# Estimates from a network trained on simulations

| Compound | Space group | Case | Method | Remark | Charge-state transition level (0/-1) under the CBM [eV] |
|---|---|---|---|---|---|
| Rh2Ge3Se3 | R-3 | phosphorus-for-selenium substitution | ML-HSE06 | further charges may be stable | 1.0 |
| melilite-type Ba2MgGe2O7 | - | arsenic-for-germanium substitution | ML-HSE06 | further charges may be stable | 1.5 |
| YCuO2 | R-3m | hydrogen interstitial | ML-HSE06 | further charges may be stable | 1.7 |
| ordered Mg0.75Zn0.25O | Pm-3m | lithium-for-magnesium substitution | ML-HSE06 | further charges may be stable | 4.0 |
| cadmium silicon phosphide | I-42d | antisite silicon on the phosphorus sublattice | ML-HSE06 | further charges may be stable | 1.2 |
| SrCuTe | P63/mmc | antisite copper on the strontium sublattice | ML-r2SCAN with HSE06 band edges | further charges may be stable | 1.1 |
| Ca2SiSe4 | P21/m | interstitial Si | ML-HSE06 | further charges may be stable | 1.1 |
| SnO2 | P3121 | Eu on Sn's site | ML-HSE06 | further charges may be stable | 1.0 |